Estimates for ideal, clean interfaces

R-3m Sb2Te2Se(0001) on R-3m Ge4As2Te7(0001) was studied in ML-estimated r2SCAN+rVV10, where its interface separation energy equals 0.33 J/m^2.
Within ML-estimated r2SCAN+rVV10, Im-3m Cr(100) on Fm-3m PbSe(100) (remark: this method failed a lab check: work of separation) is found to have an interface separation energy of 2.09 J/m^2.
P-3m1 Co2AlSi2(11-20) on Fm-3m Co2MnSi(110) was studied in ML-estimated r2SCAN+rVV10, where its interface separation energy equals 3.82 J/m^2.
Cmcm CaAg(010) on P-421m BaS3(100) was studied in ML-estimated r2SCAN+rVV10 (remark: this method failed a lab check: work of separation), where its interface separation energy equals 2.57 J/m^2.
Zn (0001)/anti-anatase-structured Mo2N (100) was studied in ML-estimated r2SCAN+rVV10 (remark: this method has passed no lab check, and failed one on pairs that react), where its work of interfacial separation per unit area equals 2.4 J/m^2.
Within ML-estimated r2SCAN+rVV10, Si (100)/CuBSe2 (101) is found to have an interface separation energy of 1.56 J/m^2.
Within ML-estimated r2SCAN+rVV10, WC (11-20)/In (001) is found to have an interface separation energy of 2.41 J/m^2.
Sr (001)/TiSi-terminated Mn5Si3-structured Ti5Si3 (0001) was studied in ML-estimated r2SCAN+rVV10 (remark: this method has passed no lab check, and failed one on pairs that react), where its work of interfacial separation per unit area equals 1.74 J/m^2.
Within ML-estimated r2SCAN+rVV10, BaPd (010)/YB6 (110) is found to have an interface separation energy of 2.09 J/m^2.
ScRh3 (111)/Tm (0001) was studied in ML-estimated r2SCAN+rVV10, where its interface separation energy equals 4.01 J/m^2.
Within ML-estimated r2SCAN+rVV10, Al(111) on N-ended Ti3AlN(111) (antiperovskite structure) (remark: this method has passed no lab check, and failed one on pairs that react) is found to have a work of interfacial separation per unit area of 2.26 J/m^2.
Fd-3m ScNi2(110) on I4/mcm KInTe2(110) was studied in ML-estimated r2SCAN+rVV10 (remark: this method failed a lab check: work of separation), where its interface separation energy equals 2.08 J/m^2.
Mg (10-11)/Al (111) was studied in ML-estimated r2SCAN+rVV10, where its interface separation energy equals 1.52 J/m^2.
Within ML-estimated r2SCAN+rVV10, P-3m1 Tm2O2S(0001) on I-4 BPO4(100) is found to have an interface separation energy of 0.72 J/m^2.
R-3m Bi(0001) on F-43m ZnS(111)B was studied in ML-estimated r2SCAN+rVV10 (remark: this method failed a lab check: work of separation), where its interface separation energy equals 0.47 J/m^2.
VIr3 (110)/TiSi2 (021) (Cmcm) was studied in ML-estimated r2SCAN+rVV10, where its interface separation energy equals 5.25 J/m^2.
Sn (101)/Ca3SiO (110) was studied in ML-estimated r2SCAN+rVV10 (remark: this method failed a lab check: work of separation), where its interface separation energy equals 1.35 J/m^2.
NbAs (101)/TaSe3 (001) was studied in ML-estimated r2SCAN+rVV10, where its interface separation energy equals 1.34 J/m^2.
Ta2N (10-10)/AcH2 (111) was studied in ML-estimated r2SCAN+rVV10, where its interface separation energy equals 2.42 J/m^2.
Within ML-estimated r2SCAN+rVV10, Ba2CaWO6 (001)/CuFeO2 (01-12) is found to have an interface separation energy of 1.6 J/m^2.
CuTe (001)/TiIr3 (111) was studied in ML-estimated r2SCAN+rVV10, where its interface separation energy equals 1.71 J/m^2.
Within ML-estimated r2SCAN+rVV10, TaMoN (001)/Cu2SiSe3 (010) (remark: this method failed a lab check: work of separation) is found to have an interface separation energy of 1.12 J/m^2.
Within ML-estimated r2SCAN+rVV10, tetragonal ZrO2 (100)/SrIn2P2 (0001) is found to have an interface separation energy of 0.84 J/m^2.
Within ML-estimated r2SCAN+rVV10, Zr (0001)/rock salt-structured TiC (110) (remark: this method has passed no lab check, and failed one on pairs that react) is found to have a work of interfacial separation per unit area of 4.97 J/m^2.